crystal & symmetry & theory & imaginary part of the interband dielectric function at 0.75 eV \\
\hline
Ta$_3$GeB$_2$RuRh & P6$_3$/mmc, no. 194 & ML-DFT-r2SCAN & 47.8 \\
Mg$_3$AgZn$_8$ & R3m, no. 160 & ML-DFT-r2SCAN & 63 \\
NbMg$_2$Te$_3$ & P2$_1$/m, no. 11 & ML-r²SCAN+rVV10 & 4.22 \\
BaCa$_3$AlGe$_8$Pt$_3$ & Cmcm, no. 63 & ML-DFT-r2SCAN & 38.3 \\
SrLa$_3$Pt$_8$ & R3m, no. 160 & ML-DFT-r2SCAN & 43.9 \\
ZnInGa5 & P1 & ML-DFT-r2SCAN & 114 \\
Na$_3$AuGe$_5$ & P$\bar{6}$2m, no. 189 & ML-DFT-r2SCAN & 18.8 \\
V$_4$Zn$_3$Fe$_2$Ru & P3m1, no. 156 & ML-DFT-r2SCAN & 58 \\
ScRu$_2$ & C2/c, no. 15 & ML-DFT-r2SCAN & 65 \\
VZn$_9$Fe$_6$Co$_8$ & P2, no. 3 & ML-DFT-r2SCAN & 46.8 \\
NbCoRuZn & F-43m & ML-DFT-r2SCAN & 40.7 \\
ordered Ba$_3$Sr$_3$Mg$_{2.5}$Zn$_{4.5}$Al$_2$ & P3m1, no. 156 & ML-DFT-r2SCAN & 46.1 \\
Y$_8$As$_4$PS$_3$ & R$\bar{3}$m, no. 166 & ML-DFT-r2SCAN & 0.89 \\
Sr$_2$Rh$_5$Si$_4$ & Fmmm, no. 69 & ML-DFT-r2SCAN & 35.8 \\
MgMn10Nb12Fe & P2/m & ML-DFT-r2SCAN & 56 \\
RuRhPdGe & F$\bar{4}$3m, no. 216 & ML-DFT-r2SCAN & 45.3 \\